{"formula": "Cs₂Al₂Si₃O₁₀", "sg": "Fdd2", "xc": "ML-r2SCAN", "low-frequency dielectric constant": 7}